Within ML-r²SCAN+rVV10 with HSE06 band edges, La₂O₂Te (101)/Sr₃GaN₃ (0001) is found to have a ΔE_v (film relative to the substrate) of 0.4 eV.
Within ML-r²SCAN+rVV10, Cl6 In2 La1 Na1 in R3 is found to have a m_h of 4 mₑ.
Within ML-HSE06, a substitutional B impurity at the Si site in Ca1 F1 La1 O4 Si1 in C2/c (remark: further charges may be stable) is found to have a (0/1-) acceptor level above the valence band of 1.2 eV.
Within ML-r²SCAN+U, Fe1 In3 O12 Sr6 in C2 (remark: without LO-TO splitting) is found to have a highest Γ-point phonon frequency of 595 cm-1.